Estimates for ideal, clean interfaces

Crystal; Functional; Remark; Result
P-6m2 MoP(10-11) on Pna21 ZnGeN2(100); ML-r2SCAN+rVV10; this method failed a lab check: work of separation; ideal work of separation (W_sep) 2.57 J/m^2
film of silver(111) on titanium monosilicide (001); ML-r2SCAN+rVV10; this method has passed no lab check, and failed one on pairs that react; separation work 2.16 J/m^2
scandium trialuminide (110) deposited on tantalum iridium telluride (001); ML-r2SCAN+rVV10; -; ideal work of separation (W_sep) 0.92 J/m^2
Cu₃Au(111) deposited on HgCdTe₂(100) [zincblende (110)]; ML-r2SCAN+rVV10; this method failed a lab check: work of separation; ideal work of separation (W_sep) 1.17 J/m^2
fcc cobalt(100) deposited on terbium oxytelluride (103); ML-r2SCAN+rVV10; this method failed a lab check: work of separation; ideal work of separation (W_sep) 1.71 J/m^2
Cmcm ScGe(111) on I4/mmm CaO2(001); ML-r2SCAN+rVV10; this method failed a lab check: work of separation; ideal work of separation (W_sep) 5.62 J/m^2
zirconium oxysulfide (110) deposited on beryllium telluride (110); ML-r2SCAN+rVV10; -; ideal work of separation (W_sep) 1.13 J/m^2
film of ruthenium aluminide (110) on rhodium silicide (001); ML-r2SCAN+rVV10; this method has passed no lab check, and failed one on pairs that react; separation work 3.62 J/m^2
P63/mmc Nb2GaC(0001) on I4/mcm Pt3Ge(101); ML-r2SCAN+rVV10; -; ideal work of separation (W_sep) 5.06 J/m^2
aluminum(110) deposited on zirconium disilicide (010); ML-r2SCAN+rVV10; -; ideal work of separation (W_sep) 2.31 J/m^2
yttrium tetraboride (100) deposited on actinium dihydride (111); ML-r2SCAN+rVV10; -; ideal work of separation (W_sep) 1.79 J/m^2
rhodium silicide (100) deposited on magnesium(101̄0); ML-r2SCAN+rVV10; -; ideal work of separation (W_sep) 2.05 J/m^2
MgAu(110) deposited on thallium antimony telluride (112̄0); ML-r2SCAN+rVV10; this method failed a lab check: work of separation; ideal work of separation (W_sep) 0.82 J/m^2
Pm-3m NbIr3(100) on Pna21 ZnCl2(010); ML-r2SCAN+rVV10; this method failed a lab check: work of separation; ideal work of separation (W_sep) 1.65 J/m^2
iron carbide (010) deposited on praseodymium hexaboride (111); ML-r2SCAN+rVV10; -; ideal work of separation (W_sep) 3.15 J/m^2
niobium monoboride (001) deposited on thorium disulfide (100); ML-r2SCAN+rVV10; this method failed a lab check: work of separation; ideal work of separation (W_sep) 1.48 J/m^2
P2/c ScTaO4(010) on P-3m1 Rb2PtC2(11-20); ML-r2SCAN+rVV10; -; ideal work of separation (W_sep) 0.85 J/m^2
PdCoO₂(011̄5) deposited on silver subfluoride (101̄0); ML-r2SCAN+rVV10; -; ideal work of separation (W_sep) 1.65 J/m^2
gallium phosphide (110) deposited on lanthanum tantalate (100); ML-r2SCAN+rVV10; -; ideal work of separation (W_sep) 0.9 J/m^2
Cmce BaB2Se6(001) on Pnnm PtO2(010); ML-r2SCAN+rVV10; -; ideal work of separation (W_sep) 0.85 J/m^2
YCu₅(101̄0) deposited on VRh₃(110); ML-r2SCAN+rVV10; -; ideal work of separation (W_sep) 3.94 J/m^2
film of iridium(111) on rhenium trioxide (110); ML-r2SCAN+rVV10; this method has passed no lab check, and failed one on pairs that react; separation work 0.91 J/m^2
Zr₅Te₄(110) deposited on lutetium orthovanadate (110); ML-r2SCAN+rVV10; this method failed a lab check: work of separation; ideal work of separation (W_sep) 0.78 J/m^2
CuAu₃(110) deposited on copper indium sulfide (101); ML-r2SCAN+rVV10; this method failed a lab check: work of separation; ideal work of separation (W_sep) 1.54 J/m^2